# Predictions of a model fitted to DFT (not simulated directly)

[ML-DFT-r2SCAN] EuGd3WO7 in #140: 650 nm reflectance = 14.4 %